Surrogate-model predictions for possibly hypothetical materials:

crystal & symmetry & theory & result \\
\hline
orthorhombic HfCu$_{6}$Ga$_{6}$ & Immm & ML-r²SCAN & density of states at the Fermi energy 0.237 per eV per atom \\
tetragonal MgP$_{2}$ & I4$_{1}$22 & ML-r2SCAN and r2SCAN+rVV10 & highest polar LO phonon frequency 467 1/cm \\
trigonal Hf$_{2}$N$_{2}$O & P$\bar{3}$m1 & ML-r²SCAN & highest long-wavelength LO phonon frequency ω$_{LO}$ 788 1/cm \\
TaZnCu & P-6m2 & ML-r²SCAN & Re(ε) at 633 nm 0.8 \\
tetragonal Ba$_{5}$Co$_{4}$TeO$_{14}$ & P4/mnc & ML-r²SCAN & phonon free energy at 50 K 53.4 meV per atom \\
orthorhombic Ca$_{3}$SeS$_{2}$ & Fdd2 & ML-r2SCAN+rVV10 & estimated slope of the minimum direct gap vs. ln(V/V$_{0}$) 2.13 eV \\
MgPt2Zn3Ge2 & P3m1 & ML-r²SCAN & highest plasma frequency ω$_{p}$ in any direction 5.52 eV \\
hexagonal ZrSnZn & P$\bar{6}$m2 & ML-r²SCAN & Fermi velocity v$_{F}$ (rms) 4.42 ×10⁵ m/s \\
hexagonal PrTa$_{7}$O$_{19}$ & P$\bar{6}$c2 & ML-r2SCAN shifted to the HSE06 gap+SOC & ideal solar cell efficiency η (thickness L = 0.5 μm, direct absorption) 0.0 % \\
rhombohedral Y$_{8}$Rh$_{3}$Ag & R$\bar{3}$m & ML-r2SCAN+rVV10 & density 6.12 g/cm3 \\
cubic Cs$_{2}$KLaF$_{6}$ & Fm$\bar{3}$m & ML-r2SCAN+U & hole density-of-states effective mass 23.9 m_e \\
cubic Zn$_{2}$AgPb (110) surface & F$\bar{4}$3m & ML-r²SCAN & scalar surface stress ½ Tr f (positive if tensile) 1.82 N/m \\